(0 0 1)-oriented Mn₆Rh₅ surface (space group Immm)
functional: ML-RPBE
adsorption energy of atomic hydrogen at the GGA-RPBE level: -0.43 eV

(2 1 1)-oriented Al₄AsS₈ surface (space group F4̄3m)
functional: an ML model of the study of adsorption in HSE06 (starting from r2SCAN's structures)
adsorption energy E_ads of H at the HSE06 level: -0.60 eV